formula, space group, functional, direct-transition absorption onset at α = 1 × 10⁴ cm⁻¹ [eV]
C5H11Br2O3P, P-1, ML-r2SCAN+rVV10 shifted to the HSE06 gap, 5.94
SrB2S4, Cc, ML-r2SCAN shifted to the HSE06 gap, 4.06
ZnInAlTeO3, P1, ML-r2SCAN+rVV10 shifted to the HSE06 gap, 2.30
Ca4MoW2O12, Pmm2, ML-r2SCAN+U shifted to the HSE06 gap, 1.70